Estimated by a model fitted to DFT

formula	space group	system	method	result
GaSb	F-43m	migration of interstitial W, zinc-blende, charge +1	surrogate HSE06	migration barrier 0.97 eV
Si	-	interstitial Cd [+2], diamond-cubic	ML-estimated r2SCAN	kinetic barrier to long-range diffusion 0.48 eV
GeO2	P3121	interstitial bismuth diffusion, α-quartz, charge +3	surrogate r2SCAN	migration barrier 0.91 eV
HfO2	P21/c	vanadium migration by the interstitial mechanism, monoclinic, charge +2	surrogate HSE06 hybrid DFT	migration barrier 2.93 eV
Si3N4	-	interstitial Sn atoms in the +1 charge state, β-phase	estimated HSE06	diffusion barrier 0.2 eV
ZrSiO4	-	Lu on interstitial sites with charge +3, zircon-type	ML-r2SCAN	long-range migration barrier 0.99 eV
SiC	-	interstitial Co atoms in the 0 charge state, 4H	estimated r2SCAN	energy barrier for diffusion (excluding formation) 1.45 eV
zinc-blende ZnTe	-	Sn substituting Zn and migrating via a Zn vacancy, q = 0	surrogate HSE06	migration barrier 1.55 eV